ML-r2SCAN gives Pb₂Zr₅B₈ (space group P3̄m1) a hyperbolic spectral bandwidth Δ(ħω) of 0.000 eV. ML-r2SCAN predicts that Rh5Ga2Sb (space group Pbam) has a hyperbolic spectral bandwidth Δ(ħω) of 0.000 eV. ML-r2SCAN+rVV10 predicts that NiBa₂P₂ (space group C2/m) has a hyperbolic spectral bandwidth Δ(ħω) of 0.269 eV. ML-r2SCAN predicts that IrPd₃ (space group I4/mmm) has a hyperbolic spectral bandwidth Δ(ħω) of 0.000 eV. ML-r2SCAN predicts that Hf₃ScC (space group Pmn2₁) has a hyperbolic spectral bandwidth Δ(ħω) of 0.000 eV. ML-r2SCAN gives W₆NiF₅ (space group Immm) a hyperbolic spectral bandwidth Δ(ħω) of 0.100 eV. ML-r2SCAN gives Ti3Cr3B4Mo6Rh18 (space group P3m1) a hyperbolic spectral bandwidth Δ(ħω) of 0.000 eV. ML-r2SCAN gives Mo₄SnNb₃Ti₂Sc₃ (space group R3m) a hyperbolic spectral bandwidth Δ(ħω) of 0.000 eV. ML-r2SCAN+rVV10 gives V₃CrTe₈ (space group P6̄m2) a hyperbolic spectral bandwidth Δ(ħω) of 0.000 eV. ML-r2SCAN+rVV10 gives ZnMgLa₆CN (space group P3̄m1) a hyperbolic spectral bandwidth Δ(ħω) of 0.000 eV. ML-r2SCAN predicts that W₂Mo₆Ga₆Al₁₂Ca₃ (space group Ibam) has a hyperbolic spectral bandwidth Δ(ħω) of 0.000 eV. ML-r2SCAN predicts that HfNi₂Mg₆ (space group Amm2) has a hyperbolic spectral bandwidth Δ(ħω) of 0.000 eV.